These calculated values have been blurred a little, so none is exact

approximate HSE06 hybrid DFT gives a nearest-neighbor Si$_{Zr}$–O$_{i}$ pair in monoclinic ZrO$_{2}$ [P2$_{1}$/c, no. 14] a binding energy of the complex for Si$_{Zr}^{0}$ + O$_{i}^{2-}$ → (Si$_{Zr}$–O$_{i}$)$^{2-}$ (positive if bound) of 0.45 eV.

approximate HSE06 hybrid DFT gives a nearest-neighbor C$_{O}$–Na$_{i}$ pair in quartz (SiO$_{2}$) [P3$_{2}$21, no. 154] a binding energy of the complex for C$_{O}^{-}$ + Na$_{i}^{+}$ → (C$_{O}$–Na$_{i}$)$^{0}$ (positive if bound) of 1.28 eV.

approximate HSE06 hybrid DFT predicts that a nearest-neighbor Zn$_{In}$–F$_{i}$ pair in bixbyite In$_{2}$O$_{3}$ (remark: Zn_In–F_i(0) can rearrange into a lower defect; the host may rearrange around Zn_In–F_i(0); Zn_In–F_i can rearrange into a lower defect; F_i can rearrange into a lower defect) has a binding energy of the complex for neutral pair from neutral constituents (positive if bound) of 0.78 eV.

approximate HSE06 hybrid DFT predicts that a vacancy of Si next to interstitial F in diamond cubic Si [Fd-3m] has a binding energy of the complex for neutral pair from neutral constituents (positive if bound) of 2.95 eV.

approximate HSE06 hybrid DFT predicts that a nearest-neighbor F$_{O}$–V$_{O}$ pair in orthorhombic HfO$_{2}$ [Pca2$_{1}$, no. 29] has a binding energy of the complex for F$_{O}^{+}$ + V$_{O}^{2+}$ → (F$_{O}$–V$_{O}$)$^{3+}$ (positive if bound) of -0.32 eV.

approximate HSE06 hybrid DFT predicts that a nearest-neighbor B$_{N}$–O$_{N}$ pair in h-BN [P6$_{3}$/mmc, no. 194] has a binding energy of the complex for B$_{N}^{-}$ + O$_{N}^{+}$ → (B$_{N}$–O$_{N}$)$^{0}$ (positive if bound) of 1.17 eV.

approximate HSE06 hybrid DFT predicts that a nearest-neighbor Al$_{Sn}$–V$_{O}$ pair in cassiterite (SnO$_{2}$) has a binding energy of the complex for neutral pair from neutral constituents (positive if bound) of 2.91 eV.

approximate HSE06 hybrid DFT gives a nearest-neighbor H$_{i}$–H$_{i}$ pair in 3C-SiC a binding energy of the complex for H$_{i}^{-}$ + H$_{i}^{+}$ → (H$_{i}$–H$_{i}$)$^{0}$ (positive if bound) of 1.32 eV.

approximate HSE06 hybrid DFT gives a nearest-neighbor La$_{Sr}$–V$_{Ti}$ pair in tetragonal SrTiO$_{3}$ [I4/mcm, no. 140] (remark: sensitive to the host's soft mode; the perfect host can distort, which the reference lacks; the host may rearrange around La_Sr–v_Ti(+1); La_Sr–v_Ti can rearrange into a lower defect; the host may rearrange around v_Ti(0); v_Ti can rearrange into a lower defect) a binding energy of the complex for La$_{Sr}^{+}$ + V$_{Ti}^{0}$ → (La$_{Sr}$–V$_{Ti}$)$^{+}$ (positive if bound) of -0.17 eV.

approximate HSE06 hybrid DFT predicts that a nearest-neighbor C$_{Al}$–C$_{O}$ pair in alpha-Al$_{2}$O$_{3}$ [R$\bar{3}$c, no. 167] (remark: a level of C_Al–C_O may be missing) has a binding energy of the complex for neutral pair from neutral constituents (positive if bound) of 5.29 eV.